Estimates, from a fitted model

Each compound, then its ML-estimated mean atomic volume [Å³]
P$_3$Sc$_{0.9}$La$_{0.1}$: 18.0
CaCr2(PN5)2: 11.6
TbRbO$_2$: 17.3
Sr$_2$CaP$_2$HO$_9$: 12.7
V$_2$Al$_{20}$Tm: 16.6
Sr2LaTaO6: 14.9
K2PtBa4N4: 25
Sm$_4$TiS$_4$O$_4$: 18.0